Values estimated by a neural network for materials that may not exist.

With ML-r²SCAN, we obtain for the largely disordered Al₃Hf/a-ZrO₂ interface, with 2 interfacial O atoms per nm² (remark: a learned potential made the glass) a unrelaxed work of separation of 3.09 J/m².
Calculations on PuFeAl2 (space group Cmcm) with ML-r²SCAN yield a shear modulus of 48.9 GPa.
Calculations on LaCu₃Co₄O₁₂ (space group Im3̄, no. 204) with ML-HSE yield an electronic permittivity of 7.74.
Calculations on the H interstitial in In₆WO₁₂ (space group R3̄, no. 148) with an ML model of the study of a defect (r2SCAN, against HSE06's band edges, with one trapped carrier's self-interaction removed) (remark: further charges may be stable) yield a defect's formation energy in mid-gap, under the growth that favours it of -0.38 eV.
With an ML model of the study of a defect (r2SCAN+rVV10, against HSE06's band edges), we obtain for O replacing N in CdSiN₂ (space group Pna2₁, no. 33) (remark: further charges may be stable) a defect's formation energy in mid-gap, under the growth that favours it of 0.24 eV.
Calculations on GePo7O16 (space group P21/c) with ML-r²SCAN yield an electronic permittivity of 5.69.
With ML-r2SCAN+rVV10, we obtain for the interface between Ni (111) and Nb₂C (0001) (anti-CdI2 type) (remark: this method failed a lab check) a work of separation of 5.28 J/m².
With ML-r²SCAN, we obtain for the (111) surface of CaAg2RuI3Cl (space group Pna21) an ionization energy of 5.00 eV.
With ML-r²SCAN, we obtain for Y₆IrTi₂ (space group Imm2, no. 44) an energy of formation of -0.16 eV/atom.
Calculations on the interface between Ru (0001) and Nb-ended Nb₂AlC (0001) (211 MAX type) with ML-r2SCAN+rVV10 (remark: this method failed a lab check) yield a work of separation of 5.89 J/m².
Calculations on melt-quenched amorphous SiScON (32.2 at.% Si, 2.8 at.% Sc, 57.9 at.% O and 7.2 at.% N) with an ML model of a learned potential yield a density of 2.40 g/cm³.
With ML-r²SCAN, we obtain for the AlMo₄N₅ (011) surface (space group Pm, no. 6) a surface energy of 2.27 J/m2.
Calculations on Nd₈Sc₄Ni₂SnSe₉ (space group P4̄m2, no. 115) with ML-HSE (remark: 4f levels left out) yield an estimated band gap of 0.00 eV.
With ML-r²SCAN, we obtain for ScRhCuGa (space group F-43m) a bulk modulus of 145 GPa.
With ML-r2SCAN+rVV10 with HSE06 band edges, we obtain for the orthorhombic CuTe (001)/hexagonal CdS (112̄0) interface (remark: this method failed a lab check) an electron barrier of 0.59 eV.
With ML-r²SCAN, we obtain for Cu alloyed with Ga (T = 650 K) a free energy of segregation to grain boundaries of -0.23 eV.